Properties predicted by machine learning for known or invented materials.

ML-HSE06 run on HfO8Sb2Zn (P-42_1m, No. 113) (remark: without LO-TO splitting) finished: maximum zone-center phonon frequency (no LO-TO splitting) = 823 cm⁻¹
ML-HSE06 run on MoNb3O6 (molybdenum niobium oxide) (R-3, No. 148) (remark: without LO-TO splitting) finished: maximum zone-center phonon frequency (no LO-TO splitting) = 744 cm⁻¹
ML-r²SCAN run on intermetallic La3Au3Bi4 (P1, No. 1) (remark: without LO-TO splitting) finished: maximum zone-center phonon frequency (no LO-TO splitting) = 137 cm⁻¹
ML-r2SCAN+U run on Mg2NiTa2O8 (magnesium nickel tantalum oxide) (C2/c, No. 15) (remark: without LO-TO splitting) finished: maximum zone-center phonon frequency (no LO-TO splitting) = 850 cm⁻¹
ML-r²SCAN run on CaMnSi10As6O32 (C2/c) (remark: without LO-TO splitting) finished: maximum zone-center phonon frequency (no LO-TO splitting) = 1208 cm⁻¹
ML-r²SCAN run on Al15O32SbSn8 (P1, No. 1) (remark: without LO-TO splitting) finished: maximum zone-center phonon frequency (no LO-TO splitting) = 919 cm⁻¹
ML-r2SCAN+rVV10 run on BiB15Se16 (Cm) (remark: without LO-TO splitting) finished: maximum zone-center phonon frequency (no LO-TO splitting) = 1024 cm⁻¹
ML-r²SCAN run on intermetallic InPt3 (Pm-3m, No. 221) (remark: without LO-TO splitting) finished: maximum zone-center phonon frequency (no LO-TO splitting) = 177 cm⁻¹